Estimates, from a fitted model

# ML-estimated band gap energy [electron volts]; ML-estimated thermal conductivity λ [W/(m K)]
SrAlCrO4 (Imma): 3.1, 3.4
CuB2O3F2: 3.9, 6.5
MnMg2O4: 2.4, 6.3
NaInCr4S8: 1.3, 2.7
Cd0.1Ca0.9O: 5.7, 6.3
Sn3P4: 0.9, 5.1
SnBi0.12Sb1.88Te4: 0.32, 0.68
potassium calcium chloride (KCaCl3): 7.6, 1.9